A fitted model's guesses:

a-S0.44Ge0.4Se0.14Al0.02 by ML-HSE (remark: a learned potential made the glass) -> estimated electronic band gap ignoring tail states 2.4 eV
amorphous Si21Ge10Ga6Se63 by ML-r2SCAN+D3 (remark: a learned potential made the glass) -> estimated electronic band gap ignoring tail states 2.0 eV
a-Si0.83Ta0.17Ox by ML-HSE (remark: a learned potential made the glass) -> estimated bandgap energy with band tails included 5.6 eV
amorphous silicon aluminum oxynitride (Si0.66Al0.34O1.519N0.207) by ML-HSE (remark: a learned potential made the glass) -> estimated bandgap energy with band tails included 5.0 eV
amorphous S74Ta26 oxynitride with 19% N by ML-HSE (remark: a learned potential made the glass) -> estimated bandgap energy with band tails included 3.5 eV
amorphous S78Mg14Ti8 oxynitride with 33% N by ML-r²SCAN (remark: a learned potential made the glass) -> estimated bandgap energy with band tails included 2.0 eV
a-S0.53Se0.19Si0.15As0.13 by ML-HSE (remark: a learned potential made the glass) -> estimated electronic band gap ignoring tail states 2.9 eV
amorphous silicon yttrium tantalum oxynitride (Si0.88Y0.08Ta0.04O1.591N0.259) by ML-r²SCAN (remark: a learned potential made the glass) -> estimated bandgap energy with band tails included 3.5 eV